# ML estimates for real and hypothetical materials (not simulated directly)

According to ML-r²SCAN+rVV10, monoclinic Cu2Si4Se3S6 (P21/c, #14) (at 300 K) has a frequency below which heat is carried (50%) of 31.6 cm-1.

At the ML-r2SCAN meta-GGA level, tetragonal La2MnPt3Si4 (P-4m2, #115) shows a states at Fermi level with spin-orbit coupling of 0.377 per eV per atom.

At the ML-r²SCAN+U level, trigonal Rb2MoH6 (P-3m1, #164) shows a hole mass (along c) of 6.9 m_e.

According to ML-r2SCAN meta-GGA, tetragonal BaPdP3 (I4mm, #107) has a states at Fermi level of 0.308 per eV per atom.

According to ML-r²SCAN+rVV10, rhombohedral TlAuCl2 (R-3m, #166) has a cohesive energy of 2.92 eV/atom.

According to ML-r2SCAN meta-GGA, triclinic In2MnAl (P1, #1) has a hydrostatic bulk modulus of 54 GPa.

According to ML-r2SCAN meta-GGA, tetragonal Ca2TiGaPd4O7 (P4mm, #99) has an interband ε2 (1.5 eV) of 3.67.

At the ML-r2SCAN meta-GGA level, Ca5Al2Ge3O14 (C2/c) shows a refractive index of 1.86.

At the ML-r²SCAN+rVV10 with HSE06 band edges level, a Ti(In) center in chalcopyrite-ordered InGaAs2 (in the growth that favours it most) (remark: further charges may be stable) shows a formation energy with Fermi level at valence band top (charge +1) of 1.24 eV.

At the ML-r²SCAN+U level, triclinic Cr4AgXeF16 (P-1, #2) shows an elastic constant (C13) of 23 GPa.

According to ML-r2SCAN meta-GGA, the (110) surface of Hf5Si3 (I4/mcm) has a tensile surface stress averaged over directions of 2.25 N/m.

According to ML-r2SCAN meta-GGA, triclinic Ba8Sb3P8Pd4Au3 (P1, #1) has a resistivity times mean free path along worst axis of 253 ×10⁻¹⁶ Ω m².

According to ML-r²SCAN with HSE06 band edges, InGaP2(001) contacted by IrGa (remark: this method failed a lab check) has a hole barrier of 0.88 eV.

At the ML-r2SCAN meta-GGA level, cubic CuGa2O4 (Fd-3m, #227) (at 300 K) shows a median speed (heat carriers) of 3.40 km/s.

According to ML-r²SCAN+rVV10, monoclinic CaBa3Y2Se6 (C2/m, #12) has a permittivity at 633 nm (ε1) of 1.8.

According to ML-r²SCAN+rVV10 shifted to the HSE06 gap, tetragonal SrInAlTe4 (I-4, #82) has a birefringence at 589 nm of 0.29.